compound; space group; case; functional; remark; result
Rb2SiO3; C2/m; -; ML-r²SCAN+rVV10; -; hole eff. mass 7.9 m_e
amorphous Si52Sr37Ti11 oxynitride with 30% N; -; -; ML-r2SCAN meta-GGA; a learned potential made the glass; predicted electronic band gap taking tail states into account 2.48 eV
SnCrCa2O6; P21/c; T/K = 300; ML-r²SCAN+U; -; isotope-pure lattice thermal conductivity (LTC) 6.3 W/mK
La3Zr/a-HfO2 gate stack; -; -; ML-r2SCAN meta-GGA; "a learned potential made the glass; this method failed a lab check"; gate electrode EWF 3.30 eV